Read every value below as a machine-learned estimate of what the stated method would give, not as a calculation or measurement. Some random noise has been added.

In the ML-HSE06 description of Fe on Zr's site next to interstitial H in monoclinic ZrO2 (P21/c), the pairing energy for neutral defects (energy cost of separating the pair) is about 5.0 eV.
With the ML-HSE06 functional, the binding energy (positive if they attract) (between neutral defects) for the cadmium–cobalt complex (CdZn–CoZn) in cubic zinc sulfide works out to about 0.98 eV.
Next is a defect pair of tantalum on the gallium site and iron on the gallium site in GaP (gallium(III) phosphide), where ML-HSE06 puts the complex binding energy (energy cost of separating the pair) for neutral pair from neutral constituents at 1.2 eV.
The pair stabilization energy (energy saved by combining two neutral defects into a neutral complex) for one Bi atom in place of a host Mo atom with an adsorbed Cr atom as its nearest neighbour in 1L MoSe$_{2}$, according to ML-HSE06, is 2.6 eV.
ML-HSE06 predicts the pair binding energy (positive = bound) for neutral defects for interstitial lithium paired with a bismuth-on-nitrogen substitution in Al1 N1 to be about 0.0 eV.
For a vanadium interstitial next to an Ag interstitial in alpha-quartz SiO₂ (P3₂21), the binding energy (neutral pair from neutral constituents, > 0 is attractive) at the ML-HSE06 level of theory is 0.4 eV.
In the case of Se on As's site next to interstitial Ti in zinc-blende GaAs (F-43m), the complex binding energy for neutral defects (positive if bound) from ML-HSE06 is 0.29 eV.
The ML-HSE06 value of the pair binding energy (energy of the isolated neutral defects minus that of the neutral pair) for 1L MoTe$_{2}$ with the Au adatom sitting right next to substitutional Ag on the Te site is about 1.4 eV.
In the ML-HSE06 description of the Bi–Al complex (Bi_B–Al_i) in cubic boron monoarsenide, the association energy for neutral pair from neutral constituents (isolated defects minus complex) is -0.1 eV.
